A fitted model's guesses for known or invented materials:

Within ML-r2SCAN, LiCrSb4O8 (space group P2) is found to have a conduction-band effective mass of 1.42 m0. Within ML-r2SCAN+rVV10 with HSE06 band edges, I4/mmm Sr4P2O(001) on Fm-3m PbSe(100) is found to have a valence band discontinuity ΔE<sub>v</sub> (positive if higher in Sr<sub>4</sub>P<sub>2</sub>O) of -0.45 eV. a-La<sub>2</sub>O<sub>3</sub>-SrO (49.3 mol% La<sub>2</sub>O<sub>3</sub>, balance SrO) was studied in ML-r2SCAN (remark: a learned potential made the glass), where its static relative permittivity ε<sub>r</sub> equals 21.2. Within ML-r2SCAN, the TiRe/Ge(111) contact is found to have an interfacial energy γ of 0.45 J m⁻².